Surrogate-model predictions

Formula	Space group	Case	Functional	Migration barrier [eV]
ZrO2	P21/c	Sc migration by the interstitial mechanism, monoclinic, charge +3	ML-r2SCAN meta-GGA	2.34